Estimated by a model fitted to DFT

With ML-r2SCAN, we obtain for diffusion of Si-site W via Si vacancies in 4H-silicon carbide (charge state +2) a migration barrier of 5.73 eV.